| formula | symmetry | method | result |
|---|---|---|---|
| CrTiCa$_2$As$_2$O$_{10}$ | No. 146 | ML-r2SCAN+U | effective mass of a hole (m*$_h$) 15.6 m0 |
| HfRb$_2$GeO$_5$ | No. 63 | ML-r2SCAN meta-GGA | effective mass of a hole (m*$_h$) 2.86 m0 |
| YAu3S3 | Im-3 | ML-r2SCAN+rVV10 | effective mass of a hole (m*$_h$) 1.10 m0 |
| NaSc2VO6 | P-1 | ML-r2SCAN+U | effective mass of a hole (m*$_h$) 5.2 m0 |
| RhPS | No. 1 | ML-r2SCAN+rVV10, averaged at 300 K | average hole effective mass 0.57 m0 |
| CsKMo3O10 | Pnma | ML-r2SCAN+U+rVV10 | effective mass of a hole (m*$_h$) 8.2 m0 |
| C$_{12}$H$_{20}$OSe$_4$ | No. 2 | ML-r2SCAN+rVV10 | effective mass of a hole (m*$_h$) 5.7 m0 |
| RhTiLiGe | No. 216 | ML-r2SCAN meta-GGA | effective mass of a hole (m*$_h$) 0.88 m0 |
| CdAgPS$_4$ | No. 62 | ML-r2SCAN meta-GGA | effective mass of a hole (m*$_h$) 1.25 m0 |
| Sn$_4$NaK$_3$O$_6$ | No. 146 | ML-r2SCAN+rVV10 | effective mass of a hole (m*$_h$) 0.50 m0 |
| HgTlAgBr$_4$ | No. 11 | ML-r2SCAN+rVV10 | effective mass of a hole (m*$_h$) 1.62 m0 |
| VTl$_2$KCl$_6$ | No. 148 | ML-r2SCAN+U+rVV10 | effective mass of a hole (m*$_h$) 5.6 m0 |
| Cr$_2$Mn$_4$MgO$_{12}$ | No. 5 | ML-r2SCAN+U | effective mass of a hole (m*$_h$) 5.7 m0 |
| PdCdLa$_2$O$_6$ | No. 14 | ML-r2SCAN meta-GGA | effective mass of a hole (m*$_h$) 2.32 m0 |
| Ni$_2$Cd$_2$MnGdBO$_9$ | No. 46 | ML-r2SCAN+U | effective mass of a hole (m*$_h$) 2.09 m0 |
| SnGe$_4$Te$_4$Se | No. 160 | ML-r2SCAN meta-GGA | effective mass of a hole (m*$_h$) 0.187 m0 |
| Au$_2$(C$_2$O$_4$)(HPO$_3$)$_2$·4H$_2$O | No. 2 | ML-r2SCAN meta-GGA | effective mass of a hole (m*$_h$) 9.3 m0 |
| NiCa$_2$V$_2$O$_8$ | No. 2 | ML-r2SCAN meta-GGA | effective mass of a hole (m*$_h$) 6.7 m0 |
| Na$_2$K$_5$Cs$_5$H$_{12}$ | No. 141 | ML-r2SCAN+rVV10 | effective mass of a hole (m*$_h$) 1.27 m0 |
| Al$_{12}$CdO$_{19}$ | No. 186 | ML-r2SCAN meta-GGA | effective mass of a hole (m*$_h$) 4.6 m0 |
| Rb2NaLiSe2 | C2221 | ML-r2SCAN+rVV10 | effective mass of a hole (m*$_h$) 2.53 m0 |
| K2HoGaPb4Br16 | I-4m2 | ML-r2SCAN+rVV10 | effective mass of a hole (m*$_h$) 2.83 m0 |
| Ag$_2$Ba$_2$OS$_2$ | No. 12 | ML-r2SCAN+rVV10 | effective mass of a hole (m*$_h$) 1.14 m0 |
| Tl$_2$GeTe$_2$S$_6$ | No. 12 | ML-r2SCAN+rVV10 | effective mass of a hole (m*$_h$) 0.52 m0 |
| PuCaRbBr$_6$ | No. 163 | ML-r2SCAN+U+rVV10 | effective mass of a hole (m*$_h$) 30.4 m0 |
| Ni$_{11}$Co$_3$Zn$_8$O$_{22}$ | No. 188 | ML-r2SCAN meta-GGA | effective mass of a hole (m*$_h$) 5.8 m0 |
| Rb$_2$SbIBrF$_7$ | No. 160 | ML-r2SCAN+rVV10 | effective mass of a hole (m*$_h$) 8.4 m0 |
| NaPbYBr6 | P-31c | ML-r2SCAN+rVV10 | effective mass of a hole (m*$_h$) 1.34 m0 |
| CuSiPdO$_4$ | No. 74 | ML-r2SCAN+U | effective mass of a hole (m*$_h$) 2.31 m0 |
| Tb$_5$O$_2$Br$_9$ | No. 142 | ML-r2SCAN+rVV10 | effective mass of a hole (m*$_h$) 11.1 m0 |
| TiKIF$_6$ | No. 186 | ML-r2SCAN+rVV10 | effective mass of a hole (m*$_h$) 14.4 m0 |
| C$_{13}$H$_{12}$PuCl$_2$N$_3$ | No. 2 | ML-r2SCAN+rVV10 | effective mass of a hole (m*$_h$) 33 m0 |